These calculated values have been blurred a little, so none is exact

* anatase TiO₂, diffusion of interstitial Au, +3 charge state: approximate HSE three-dimensional migration energy 2.05 eV
* GaSb, diffusion of interstitial O, neutral: approximate r²SCAN three-dimensional migration energy 1.37 eV